Rough figures, taken from calculations and perturbed at random.

If you need the barrier to long-range migration in three dimensions for vacancy-assisted diffusion of substitutional Mg on Ti sites in orthorhombic titanium disilicide (Fddd, No. 70, C54) (remark: 2 of the search's elastic bands or relaxations gave no result, which could hide a lower path), approximate DFT-r2SCAN gives about 3.61 eV.
Approximate DFT-r2SCAN puts the solute partitioning energy from silicon into Si0.75Ge0.25 for C in place of Ge or Si at the interface of Si0.75Ge0.25 on Si(001) (1.69×10¹⁴ per cm²) (remark: the alloy is an ordered stand-in) at about 0.2 eV.
If approximate DFT-HSE06 is used for Mg_Ga or Mg_In at the In0.25Ga0.75N/GaN(0001) interface (2.85×10¹⁴ cm⁻²), the resulting segregation energy from bulk GaN is -0.11 eV.
Using approximate r²SCAN (VASP, relaxed, k points: 4), we find that the shift in the Schottky barrier for electrons for a substitutional boron impurity at the a-Ti0.50(Si,Ge)0.50-on-Si0.5Ge0.5 contact (sample 6, atomic plane 3, Si site 1, first shell of 2 Ge and 2 Si) is about 0.35 eV.
Evaluating the segregation energy from bulk Si0.5Ge0.5 for Bi substituting for Ge or Si at the Si0.5Ge0.5/Si(111) heterointerface (0.65×10¹⁴ cm⁻²) (remark: the alloy is an ordered stand-in) with approximate DFT-r2SCAN gives about -0.11 eV.
The pair binding energy for (F_O–Li_Be)′′ from F_O′ + Li_Be′ (positive means attraction) obtained with approximate PBE0 for the Li-F pair (LiBe–FO) in wurtzite beryllium oxide (P63mc, No. 186) is -0.64 eV.
Turning to PbSe(110) [Fm-3m] deposited on TlBiS2(10-14) [R-3m], the approximate r²SCAN+rVV10 with HSE06 band edges VBO (PbSe − TlBiS2) amounts to about 0.18 eV.
Using approximate DFT-HSE06, we find that the E_CBM - E(3+/+) for the O-Cl pair (O_i–Cl_O) in m-zirconia (remark: Cl_O–O_i(+3) has rearranged away from the named sites) is 4.80 eV.
Applied to Hf on In's site next to Zn on Ga's site in InGaZnO4 (P2/m, an ordered alloy), approximate DFT-r2SCAN gives the E(+/0) - E_VBM as about 0.2 eV.
With approximate r²SCAN (Ansatz, unrelaxed, k points: 4), the shift in the Schottky barrier for electrons for B for Si in plane 2 (site 2, with 4 Si as neighbours) at a contact of amorphous Ti0.50Si0.50 on Si, sample 10 is about 0.39 eV.
Within the approximate DFT-HSE06 approximation, the E(+/0) - E_VBM for Mg on Al's site next to Zr on Al's site in alpha-Al2O3 (R-3c) takes the value 0.87 eV.
The approximate DFT-r2SCAN prediction for the site energy when replacing a host atom in the second germanium atomic layer, with the main interface site taken as zero of Se in place of Ge at the interface of GaAs on Ge(001) (1.55×10¹⁴ per cm²) is about 0.07 eV.
The approximate HSE06 with spin–orbit coupling number for the CBO (Zn0.0625Cd0.5Mg0.4375Te − CdSe0.1875Te0.8125) of the CdSe1−xTex (x = 0.8125)/Zn0.0625Cd0.5Mg0.4375Te heterojunction, coherently strained to (001)-oriented CdTe is about 0.75 eV.
The approximate DFT-HSE06 result for the E_mig within the (0 0 1) plane of interstitial H (H_i) diffusion in trigonal lanthanum oxide (P-3m1, No. 164, hexagonal, singly positive) is 0.64 eV.
Approximate DFT-r2SCAN segregation energy from bulk Si0.75Ge0.25 for the Si-on-Si0.75Ge0.25(001) heterojunction with Tl incorporated on an interfacial Ge or Si lattice site (0.83×10¹⁴ cm⁻²) (remark: the alloy is an ordered stand-in): 0.1 eV.
Our approximate DFT-r2SCAN estimate of the segregation energy from bulk AlN for B_Al or B_Ga at the AlN/GaN(0001) interface (0.71×10¹⁴ cm⁻²) is about -0.46 eV.
